Rough figures, taken from calculations and perturbed at random.

For the interface of In0.875Al0.125As0.5625P0.4375 with InxAl1−xAs (x = 0.375) grown on InP(001), the CBM of the second layer relative to the first layer expected from approximate HSE06 + SOC is 0.61 eV.
The approximate HSE06 + SOC prediction for the CBM of the second layer relative to the first layer of the interface of AlxGa1−xP (x = 0.8125) with AlP grown on Al0.6875Ga0.3125P(001) is -0.11 eV.
Density functional theory with approximate HSE06 + SOC puts the CBM of the second layer relative to the first layer for the interface of Ge1−xSnx (x = 0.03125) with ZnSe grown on GaAs(110) (remark: this method failed a lab check: barrier for electrons) at about 0.07 eV.
Within approximate HSE06 + SOC, the CBM of the second layer relative to the first layer for the interface of AlxGa1−xAs (x = 0.875) with Ge1−xSnx (x = 0.125) grown on Ge(110) (remark: this method failed a lab check: barrier for electrons) comes to about -0.31 eV.
We report the approximate HSE06 + SOC CBM of the second layer relative to the first layer for the interface of InAs with InxGa1−xAs (x = 0.75) grown on InAs(001) as -0.02 eV.
In the approximate HSE06 + SOC description of the interface of InxGa1−xAs (x = 0.6875) with AlAs1−xSbx (x = 0.4375) grown on InP(001), the CBM of the second layer relative to the first layer is 1.04 eV.
Estimated CBM of the second layer relative to the first layer for the interface of GaAs1−xPx (x = 0.125) with AlxGa1−xAs (x = 0.9375) grown on Al0.5625Ga0.4375As(110) (approximate HSE06 + SOC): about 0.34 eV.
Our approximate HSE06 + SOC estimate of the CBM of the second layer relative to the first layer for the interface of Cd0.8125Mg0.1875S0.125Te0.875 with ZnxMg1−xTe (x = 0.0625) grown on Zn0.0625Mg0.9375Te(001) is 0.65 eV.
The short answer is that the approximate HSE06 + SOC CBM of the second layer relative to the first layer for In0.3125Ga0.6875P/Al0.5625Ga0.4375As on GaAs(001) is 0.34 eV.
Q: What is the approximate HSE06 + SOC CBM of the second layer relative to the first layer for the interface of Cd0.75Mg0.25S0.3125Se0.625Te0.0625 with CdS0.5Se0.3125Te0.1875 grown on GaSb(001)? A: about -0.25 eV.
Next is the interface of Si1−xGex (x = 0.8125) with Si grown on Ge(001), where approximate HSE06 + SOC puts the CBM of the second layer relative to the first layer at -0.81 eV.
[approximate HSE06 + SOC] The CBM of the second layer relative to the first layer for AlAs0.25P0.75/MgS0.5Se0.5 on GaAs(110) (remark: this method failed a lab check: barrier for electrons) is about 0.28 eV.
The short answer is that the approximate HSE06 + SOC CBM of the second layer relative to the first layer for the interface of InP with In0.5Al0.5As0.9375P0.0625 grown on InP(001) is about -0.10 eV.
The approximate HSE06 + SOC prediction for the CBM of the second layer relative to the first layer of the interface of Hg0.25Zn0.75S0.8125Te0.1875 with Zn0.625Mg0.375S0.4375Se0.5625 grown on GaAs(001) is 0.6 eV.
Evaluating the CBM of the second layer relative to the first layer for the interface of InxGa1−xN (x = 0.0625) with In0.25Al0.5Ga0.25N grown on ZnO(10−10) with approximate HSE06 + SOC gives about 0.19 eV.
